Neither calculated nor measured, every value below is a machine-learned model's estimate of what the named method would find. Some random noise has been added.

Applied to a dopant-vacancy complex of composition SnSV in silicon, estimated HSE06 gives the total association energy (energy released when the vacancy and all dopants come together, all species neutral) as 3.9 eV.
Based on estimated HSE06, the defect-pair binding energy (all species neutral, positive for attraction) for one C atom in an interstitial position and the Sc_Ge substitutional defect side by side in GeO2 (P3121) is estimated at 2.7 eV.
Going by estimated r2SCAN, the bulk-to-interface transfer energy (dopant energy at the best interface site minus that in the semiconductor) for P occupying one Ge site where Ni2Ga3 meets Ge(001) (remark: an idealized interface) should be about -0.83 eV.
The estimated r2SCAN data give the interface segregation energy for Ga on a host lattice site located at the Si(001)/amorphous Zn0.7Zr0.3O1.3 boundary (remark: an idealized interface; a learned potential made the glass) as 0.0 eV.
In this work, the neutral-pair binding energy (positive when the pair is more stable than its separate neutral parts) for the nearest-neighbour configuration of Au at an interstitial site and the Cd-on-Ge substitution in SiGe (F-43m) at the estimated HSE06 level is about 1.56 eV.
The estimated r2SCAN value of the segregation energy (minimum dopant energy over interface sites minus its energy within the semiconductor) for Zn substituting for Si where LaSi2 meets SiGe(001) (remark: an idealized interface) is -1.12 eV.
The estimated r2SCAN result for the film-substrate work of separation (including relaxation, with the impurity remaining on the surface where it is more stable) of the Sb(0001)/S-ended Ti2SC(0001) (211 MAX structure) junction incorporating S at 1.57 monolayer coverage (remark: not checked against measurements) is about 0.1 J/m2.
Estimated r2SCAN predicts the relaxed work of adhesion for ZnO(10-10) (wurtzite structure) coated with Pt(001), with 7.2 atoms of C per square nanometre at the boundary (remark: not checked against measurements) to be 1.2 J/m2.
Note on an interface between amorphous Zn0.7Zr0.3O1.3 and Si(001) containing interstitial Pt (remark: an idealized interface; a learned potential made the glass): best-site segregation energy (interface minus semiconductor interior) with estimated r2SCAN is -0.3 eV.
Here the defect-pair binding energy for F occupying one N site in the first coordination shell of a single Na interstitial in GaN (remark: all defects neutral) is given by estimated HSE06 as 1.6 eV.
For the binding energy of the added interstitial of one Ag atom in an interstitial position added to a cluster of three Ga substituted next to a vacancy in Si (remark: all defects neutral), estimated HSE06 yields 3.4 eV.
The estimated HSE06 neutral-state binding energy for the first-neighbour pair formed by one Y atom in place of a host Ge atom and Pd substituting for Ge in SiGe, ordered as zinc blende (the real alloy is random) is 1.78 eV.
Applied to the Ti(0001)-on-ScN(001) (rock salt structure) interface carrying 4.0 B atoms per square nanometre (remark: this method failed its lab check), estimated r2SCAN+rVV10 gives the separation energy per unit area (after relaxation, impurity kept on the side that minimizes the energy) as 2.50 J/m2.
For TaC(110) (rock salt structure) coated with La(111), with 11.9 atoms/nm² of Cl at the boundary (remark: this method has passed no lab check, and failed one on pairs that react), the estimated r2SCAN+rVV10 interfacial work of separation is 2.3 J/m².
